Ba<sub>2</sub>YAlSe<sub>5</sub> (P2<sub>1</sub>/c, No. 14), Sn substituting for Ba (SnBa) by ML-DD-RSH-CAM (remark: further charges may be stable) -> transition level ε(0/+) measured from the VBM 0.74 eV